Estimated by a model fitted to DFT

ML-estimated HSE06 run on baddeleyite-type HfO2, substitutional W on the Hf site paired with I at a site normally held by O at nearest-neighbour distance finished: energy gain upon I_O(+1) + W_Hf(0) → I_O–W_Hf(+1) = 0.68 eV